* LaIr2 on β-Ga2O3(001): ML-r²SCAN with HSE06 band edges (remark: this method failed a lab check) electron barrier 0.2 eV